Machine-learning estimates, not calculations

α-quartz GeO2 [P3121], S on O's site next to Si on Ge's site by surrogate HSE06 (remark: shallow levels aren't counted) => +1/0 level, VBM-referenced 1.75 eV
InGaZnO4 [P2/m], substitutional Ti on the Ga site next to O at an interstitial site, an ordered alloy by surrogate HSE06 (remark: shallow levels aren't counted) => position of the +1/-1 level above the VBM 2.19 eV
diamond cubic silicon, pair made of a C substitutional and a vanadium substitutional by ML-predicted DFT-HSE06 (remark: shallow levels aren't counted) => transition level above valence band (0/-1) 0.86 eV
hexagonal La2O3, In substituting for La beside Hf at a La site by ML-estimated HSE06 (remark: shallow levels aren't counted) => ε(-2/-3) − E_V 5.05 eV